{"compound": "hexagonal SmCrGe3", "space_group": "P63/mmc, no. 194", "method": "ML-r2SCAN meta-GGA", "plasma energy ħω_p [eV]": 2.01}
{"compound": "tetragonal Cu2IrZn", "space_group": "P4/mmm, no. 123", "method": "ML-r2SCAN meta-GGA", "plasma energy ħω_p [eV]": 5.73}
{"compound": "orthorhombic SiCoIr4", "space_group": "Cmmm, no. 65", "method": "ML-r2SCAN meta-GGA", "plasma energy ħω_p [eV]": 4.18}
{"compound": "Nb3NiRu2", "space_group": "Cmmm", "method": "ML-r2SCAN meta-GGA", "plasma energy ħω_p [eV]": 3.76}
{"compound": "trigonal EuMg5Sb4", "space_group": "P-3m1, no. 164", "method": "ML-r2SCAN+rVV10", "plasma energy ħω_p [eV]": 0.35}
{"compound": "hexagonal BaPd2Al", "space_group": "P63/mmc, no. 194", "method": "ML-r2SCAN meta-GGA", "plasma energy ħω_p [eV]": 4.75}
{"compound": "monoclinic La3Nb3In3CuSn7", "space_group": "C2/m, no. 12", "method": "ML-r2SCAN meta-GGA", "plasma energy ħω_p [eV]": 2.29}
{"compound": "orthorhombic LaCoMg2", "space_group": "Cmcm, no. 63", "method": "ML-r2SCAN meta-GGA", "plasma energy ħω_p [eV]": 2.42}
{"compound": "tetragonal Nd10Sb5O11", "space_group": "I4/m, no. 87", "method": "ML-r2SCAN+rVV10, from the Fermi surface", "⟨ωp⟩ [eV]": 2.62}
{"compound": "tetragonal NbPd3Pt4", "space_group": "I4/mmm, no. 139", "method": "ML-r2SCAN meta-GGA", "plasma energy ħω_p [eV]": 3.77}
{"compound": "Ca14AlGa3Pd3Pt3", "space_group": "Cm", "method": "ML-r2SCAN meta-GGA", "plasma energy ħω_p [eV]": 2.09}
{"compound": "tetragonal SrO3Ni4", "space_group": "I4/mmm, no. 139", "method": "ML-r2SCAN meta-GGA", "plasma energy ħω_p [eV]": 1.94}
{"compound": "Ta2IrAl3", "space_group": "P4/mmm", "method": "ML-r2SCAN meta-GGA", "plasma energy ħω_p [eV]": 4.65}
{"compound": "tetragonal Ce4Hg9Bi12Sb9", "space_group": "P4/mmm, no. 123", "method": "ML-r2SCAN+rVV10", "plasma energy ħω_p [eV]": 2.85}
{"compound": "monoclinic Y2Mg3Ti3Ga", "space_group": "C2/m, no. 12", "method": "ML-r2SCAN meta-GGA", "plasma energy ħω_p [eV]": 1.66}
{"compound": "rhombohedral LaYSnSe", "space_group": "R3m, no. 160", "method": "ML-r2SCAN+rVV10", "plasma energy ħω_p [eV]": 2.11}